Estimates, from a fitted model

# ML-estimated index n; ML-estimated forbidden gap [eV]; ML-estimated volume per atom [Å^3]; ML-estimated bulk modulus [GPa]
CuTe$_{2}$IrO$_{7}$, 2.25 1.8 13.1 73
CdCa$_{2}$SO$_{6}$, 1.71 5.0 13.1 87
P$_{4}$In$_{1.2}$Sc$_{0.8}$O$_{13}$ [P2$_{1}$/c, no. 14], 1.63 5.7 13.2 57
AsF3, 1.47 6.2 16.5 9.1
K$_{2}$SrS$_{2}$O$_{8}$, 1.56 7.7 14.1 43.5
Ba$_{2}$GeO$_{4}$, 1.84 5.1 17.0 74
Cs$_{6}$Be$_{3}$GeBr$_{16}$, 1.72 3.8 35 12.0
Na$_{2}$MgRhF$_{7}$ [Imma, no. 74], 1.46 3.4 12.5 55
SiNiS3, 2.70 1.5 18.2 39.5